{"compound": "I-42d CuInS2(110) on Pm-3m BaSnO3(110)", "method": "ML-r2SCAN+rVV10 with HSE06 band edges", "valence-band edge of CuInS2 above that of BaSnO3 [eV]": 2.4}
{"compound": "tetragonal In14Cs4SbN", "space_group": "P-4m2", "method": "ML-r2SCAN", "plasma energy ħω_p [eV]": 2.6}
{"compound": "Sr0.5Pb0.5Sn0.75Ti0.25O3/LaScO3 on LaGaO3(001)", "method": "an ML model of a dielectric-dependent hybrid with spin–orbit coupling", "remark": "this method failed a lab check", "conduction-band edge of LaScO3 above that of Sr0.5Pb0.5Sn0.75Ti0.25O3 [eV]": 1.6}
{"compound": "YbNiF6", "space_group": "R-3m", "method": "ML-r2SCAN+U", "m_h* [m0]": 2.8}